Machine-learning estimates, not calculations

* Zn(0001) coating on KCl(001): surrogate r2SCAN+rVV10 (remark: this method failed a lab check: a work of adhesion's change between two substrates) work of separation 0.29 J/m²
* Au(001) coating on Si₂N₂O(110): surrogate r2SCAN+rVV10 (remark: this method failed its lab check) work of separation 1.28 J/m²
* rock-salt NbN(100)/cubic Mg₂Ge(110): surrogate r2SCAN+rVV10 (remark: this method failed a lab check: work of separation) work of separation 1.46 J/m²
* CsCl-type ErMg(111)/hexagonal La₁₀Si₈O₃(101̄0): surrogate r2SCAN+rVV10 work of separation 1.99 J/m²
* CrSi2-type NbGe₂(101̄1)/tetragonal TiAl(101): surrogate r2SCAN+rVV10 work of separation 3.08 J/m²
* body-centered tetragonal Pa(110)/face-centered cubic Au(111): surrogate r2SCAN+rVV10 work of separation 3.43 J/m²
* orthorhombic YGe(001)/orthorhombic SrHfO₃(001): surrogate r2SCAN+rVV10 (remark: this method failed a lab check: work of separation) work of separation 1.45 J/m²
* CuZn(110) on MoB(112) (α-MoB structure): surrogate r2SCAN+rVV10 (remark: this method has passed no lab check, and failed one on pairs that react) work of separation 3.32 J/m²
* CaF2-type NiSi₂(110)/cubic K₂O(111): surrogate r2SCAN+rVV10 (remark: this method failed a lab check: work of separation) work of separation 0.63 J/m²
* full-Heusler Co₂MnSn(111)/tetragonal RbAlF₄(001): surrogate r2SCAN+rVV10 (remark: this method failed a lab check: work of separation) work of separation 0.28 J/m²
* B1 HoS(100)/tetragonal Y₂BiO₂(101): surrogate r2SCAN+rVV10 work of separation 1.12 J/m²
* R-3m PtCoO2(0001) on P63/m Si3N4(0001): surrogate r2SCAN+rVV10 (remark: this method failed a lab check: work of separation) work of separation 4.91 J/m²
* face-centered cubic Al(100)/tetragonal Ba₃In₂O₆(001): surrogate r2SCAN+rVV10 (remark: this method failed a lab check: work of separation) work of separation 1.32 J/m²
* cubic TbHg(100)/tetragonal Mo₂N(100): surrogate r2SCAN+rVV10 work of separation 3.12 J/m²
* α-Ti₃SiC₂(0001)/rhombohedral Ni₃S₂(101̄1): surrogate r2SCAN+rVV10 work of separation 3.9 J/m²
* Pnma NiSi(001) on Fm-3m NdSb(100): surrogate r2SCAN+rVV10 work of separation 1.67 J/m²
* trigonal TiTe₂(0001)/orthorhombic NbB(010): surrogate r2SCAN+rVV10 work of separation 2.13 J/m²
* tetragonal YSi₂(001)/orthorhombic Nb₂C(100): surrogate r2SCAN+rVV10 work of separation 3.38 J/m²
* ζ-Fe2N-type W₂C(101)/MoSi2-type OsAl₂(101): surrogate r2SCAN+rVV10 (remark: this method failed a lab check: work of separation) work of separation 4.17 J/m²
* Fm-3m K2Te(110) on R-3m Sr2NBr(10-14): surrogate r2SCAN+rVV10 work of separation 0.37 J/m²
* orthorhombic InS(010)/rhombohedral CdCl₂(0001): surrogate r2SCAN+rVV10 work of separation 0.18 J/m²
* tetragonal MoO₂(101)/rhombohedral ScCl₃(0001): surrogate r2SCAN+rVV10 (remark: this method failed a lab check: work of separation) work of separation 0.36 J/m²
* Fd-3m SrPd2(100) on Immm V3B4(001): surrogate r2SCAN+rVV10 work of separation 2.99 J/m²
* Ibam SiSe2(100) on Fm-3m K2SiF6(111): surrogate r2SCAN+rVV10 work of separation 0.13 J/m²
* bct In(101)/cubic PbS(111): surrogate r2SCAN+rVV10 (remark: this method failed a lab check: work of separation) work of separation 0.62 J/m²
* Pnma NiGe(001) on Fm-3m ScB12(100): surrogate r2SCAN+rVV10 work of separation 2.48 J/m²
* trigonal La₂O₃(0001)/rhombohedral NaTmS₂(0001): surrogate r2SCAN+rVV10 work of separation 0.62 J/m²
* oP₁₀-CrB₄(001)/ε-Ni₃N(0001): surrogate r2SCAN+rVV10 work of separation 5.2 J/m²
* triclinic HfZrO₄(001) [baddeleyite (001)]/tetragonal Ba₄Sb₂O(001): surrogate r2SCAN+rVV10 work of separation 1.04 J/m²
* L12 Ni₃Si(111)/γ-Ni(111): surrogate r2SCAN+rVV10 work of separation 4.95 J/m²
* rhombohedral Zr₃O(101̄1)/trigonal Ti₂O(011̄1): surrogate r2SCAN+rVV10 work of separation 2.76 J/m²
* Fm-3m KH(100) on Cmc21 BaZnF4(110): surrogate r2SCAN+rVV10 work of separation 0.57 J/m²